Properties predicted by machine learning for materials that may not exist.

With ML-r2SCAN meta-GGA, we obtain for hexagonal CoIn<sub>3</sub>Sr<sub>8</sub> in P6<sub>3</sub>mc a width of the energy range where the principal components of Re ε differ in sign of 0.000 eV.